Properties predicted by machine learning (not calculations):

ML-r²SCAN run on Mg2Ru3O8 (C2/m, monoclinic) finished: incompressibility = 141 GPa
ML-HSE06 run on Sr2InGeMo4N4 (P4/mmm) finished: predicted band gap = 0.00 eV
ML-r²SCAN with HSE06 band edges run on magnesium selenate (Pnma, orthorhombic), cobalt substitutional on selenium (remark: further charges may be stable) finished: transition level ε(0/1+) measured from the VBM = 1.61 eV
ML-r²SCAN run on MoMn2P12 (C2/c, monoclinic), (20-1) surface, from the bulk band edges finished: ionization energy = 5.41 eV
an ML model of a dielectric-dependent hybrid + spin-orbit coupling run on β-Al0.75In0.5Ga0.75O3/β-Al0.25In0.5Ga1.25O3 heterojunction on β-Al0.75Ga1.25O3(010) (remark: this method failed a lab check) finished: valence band offset (β-Al0.75In0.5Ga0.75O3 relative to β-Al0.25In0.5Ga1.25O3) = -0.09 eV
an ML model of a learned potential run on amorphous In17Si31Te18Se34 finished: density = 4.21 g/cm³
ML-r²SCAN+rVV10 run on Na2Ti5Bi9 (P-3, trigonal) finished: predicted band gap = 0.00 eV
ML-r²SCAN run on Na5Ta2In3O12 (P-3m1, trigonal) finished: predicted band gap = 3.07 eV